Machine-learning estimates, not calculations

* body-centered tetragonal In(101)/cubic SrCl2(111): ML-estimated r²SCAN+rVV10 (remark: this method failed a lab check: work of separation) ideal work of separation 0.21 J/m2
* β′-NbRu(101)/pyrochlore La2Zr2O7(110): ML-estimated r²SCAN+rVV10 (remark: this method failed a lab check: work of separation) ideal work of separation 1.35 J/m2
* Cu(001)/TiB(210) (FeB type) interface: ML-estimated r²SCAN+rVV10 (remark: this method has passed no lab check, and failed one on pairs that react) ideal work of separation 3.65 J/m2
* tetragonal Rb2HgO2(101)/cubic Ge(110): ML-estimated r²SCAN+rVV10 ideal work of separation 0.47 J/m2